* trigonal Y5Zr16N24 [P-3m1]: ML-r²SCAN shear modulus 119 GPa
* melt-quenched amorphous Ca23.6Si17.3Mg7.2O24.9N27: ML-r2SCAN with HSE06's shift (remark: a learned potential made the glass; this method failed a lab check) predicted Tauc gap 3.92 eV
* Cu2GeSe3(010) [Cc]/GaN(110) [F-43m] stack, fit 3: ML-r2SCAN+rVV10 with HSE06 band edges valence offset (film less substrate) 1.77 eV
* tetragonal ThCuNiSn6Ge5(001) [I4mm]: ML-RPBE adsorption energy of H by RPBE 0.21 eV
* rhombohedral NaAl3O6H2 [R-3m]: ML-LDA shear modulus 93 GPa
* hexagonal YHfB3Sb [P-6m2]: ML-r²SCAN plasma frequency 4.33 eV
* Mn6VGa4CoSi9 [P-62m]: ML-PBEsol bulk modulus 186 GPa
* tetragonal CaZn2BeO4 [I-42m]: ML-r2SCAN, quasi-harmonic to first order mean linear thermal expansion at 300 K by r2SCAN 5.6 10⁻⁶/K
* a-SiO2 with a HfPd metal gate: ML-r²SCAN (remark: a learned potential made the glass) unrelaxed work of separation 1.93 J/m²
* rock salt-type KBr(001)/CuPd(110) interface: ML-r2SCAN+rVV10 (remark: this method failed a lab check) work of separation 0.58 J/m²
* monoclinic Mg17GaAl11 [Cm]: ML-r²SCAN plasma frequency 4.16 eV
* ErGa2 contact to O-terminated diamond(100): ML-r2SCAN with HSE06 band edges (remark: this method failed a lab check; 4f levels left out) electron barrier 3.81 eV